Neural-network predictions for materials that may not exist (not first-principles results).

When BeAlF5 in P1 is calculated with ML-r²SCAN, the largest longitudinal e is 0.20 C/m². When Ra2MnSi2O7 in P-421m is calculated with ML-r²SCAN+U and HSE06, the largest longitudinal e is 0.04 C/m². When BWSbO6 in P42nm is calculated with ML-r²SCAN and HSE06, the largest longitudinal e is 0.61 C/m². We ran ML-r²SCAN+U and HSE06 on NiAlVF6 in P312 and found that its largest longitudinal e is 0.07 C/m².